Machine-learning estimates, not calculations

According to ML-r2SCAN+rVV10, TiO2(101) (P42/mnm) on a KYS2(10-14) substrate has a work of separation of 0.75 J/m².
At the ML-r2SCAN+rVV10 level, BiOF(001) on a LaBO3(101) substrate shows a work of separation of 0.56 J/m².
At the ML-r2SCAN+rVV10 level, ZrTe(10-10) on a SrAgP(10-10) substrate (remark: this method failed a lab check: work of separation) shows a work of separation of 0.57 J/m².
At the ML-r2SCAN+rVV10 level, Mo3B2(201) on a cubic ZrO2(110) substrate (remark: this method failed a lab check: work of separation) shows a work of separation of 2.1 J/m².
According to ML-r2SCAN+rVV10, NdScO3(001) on a Cu3TaSe4(110) substrate has a work of separation of 1.03 J/m².
According to ML-r2SCAN+rVV10, GaGeTe(0001) on a LiRhO2(0001) substrate has a work of separation of 0.34 J/m².
According to ML-r2SCAN+rVV10, Bi2O2Se(103) on a Li2S(110) substrate has a work of separation of 0.67 J/m².
At the ML-r2SCAN+rVV10 level, In6S7(100) on an AlGaAs2(100) [zincblende (110)] substrate shows a work of separation of 1.08 J/m².
According to ML-r2SCAN+rVV10, LuRh2(110) on a hexagonal NbN(10-10) substrate has a work of separation of 3.03 J/m².
At the ML-r2SCAN+rVV10 level, Pt(001) on KCl(001) (rock salt structure) (remark: this method failed a lab check: a work of adhesion's change between two substrates) shows a work of separation of 0.54 J/m².
At the ML-r2SCAN+rVV10 level, Cu3TaTe4(110) on a TiCoSb(100) substrate shows a work of separation of 1.15 J/m².
At the ML-r2SCAN+rVV10 level, Pd(100) on an AlP(110) substrate (remark: this method failed a lab check: work of separation) shows a work of separation of 3.2 J/m².
According to ML-r2SCAN+rVV10, ZrSi2(021) on a Ru2Si(100) substrate has a work of separation of 4.74 J/m².
At the ML-r2SCAN+rVV10 level, Au(110) on a CsH(100) substrate (remark: this method failed a lab check: work of separation) shows a work of separation of 1.09 J/m².
According to ML-r2SCAN+rVV10, ZnCr2O4(110) on an AlGaAs2(112) [zincblende (110)] substrate has a work of separation of 1.62 J/m².
At the ML-r2SCAN+rVV10 level, the interface between Rh(001) and K-terminated cubic perovskite-type KMgF3(001) (remark: this method failed a lab check: a work of adhesion's change between two substrates) shows a work of separation of 0.41 J/m².
At the ML-r2SCAN+rVV10 level, Cmcm YGe(001) on R-3m GaGeTe(0001) (remark: this method failed a lab check: work of separation) shows a work of separation of 0.56 J/m².
At the ML-r2SCAN+rVV10 level, KMgF3(100) on a CaMg2Sb2(0001) substrate shows a work of separation of 0.74 J/m².
According to ML-r2SCAN+rVV10, YMg(110) on a SnO2(110) substrate (remark: this method failed a lab check: work of separation) has a work of separation of 3.47 J/m².
According to ML-r2SCAN+rVV10, CoB(001) on a Ti3AlC(111) substrate has a work of separation of 5.95 J/m².
At the ML-r2SCAN+rVV10 level, P63/mmc Ti2GaN(0001) on P6222 NbGe2(0001) shows a work of separation of 5.47 J/m².
At the ML-r2SCAN+rVV10 level, PtTe(0001) on an In(101) substrate shows a work of separation of 0.71 J/m².
At the ML-r2SCAN+rVV10 level, F-43m CuCl(110) on I-42m Ag2ZnSnS4(001) shows a work of separation of 0.29 J/m².
At the ML-r2SCAN+rVV10 level, Na(111) on a cubic SrZrO3(100) substrate (remark: this method failed a lab check: work of separation) shows a work of separation of 0.8 J/m².